ML-PBEsol predicts that Y4OsCo3C4 in Pmmm has a bulk modulus of 150 GPa.
ML-PBEsol predicts that BiRhN2 in P3m1 has a bulk modulus of 155 GPa.
ML-r2SCAN gives TiCo7Zn16 in I4/mmm a bulk modulus of 125 GPa.
ML-r2SCAN predicts that Sc2InSi in Cmcm has a bulk modulus of 81 GPa.
ML-r2SCAN gives Lu4Si3AgRu8C4 in Cmcm a bulk modulus of 201 GPa.
ML-r2SCAN predicts that Mg5V4O15 in P3 has a bulk modulus of 107 GPa.
ML-r2SCAN gives RbHf2S4 in P2_1/m a bulk modulus of 38.9 GPa.
ML-r2SCAN gives Bi3O4 in R-3 a bulk modulus of 31.4 GPa.
ML-r2SCAN gives TbU3Al2Zn6Cu16 in I4/mmm a bulk modulus of 117 GPa.
ML-r2SCAN predicts that Lu3Rh5O12 in C2/c has a bulk modulus of 194 GPa.
ML-r2SCAN+rVV10 predicts that Hg6Sb5Br7 in R3 has a bulk modulus of 21.2 GPa.
ML-r2SCAN+U gives Zn2V3O8 in P6_3mc a bulk modulus of 171 GPa.
ML-r2SCAN+rVV10 gives Mn2GeTaSe6 in P-1 a bulk modulus of 42.6 GPa.
ML-r2SCAN gives NaTi12B6O6Cl6 in P-62m a bulk modulus of 57 GPa.
ML-r2SCAN gives Sr2RhPtSn4 in Amm2 a bulk modulus of 64 GPa.
ML-r2SCAN gives Fe7Pd3 in P-1 a bulk modulus of 171 GPa.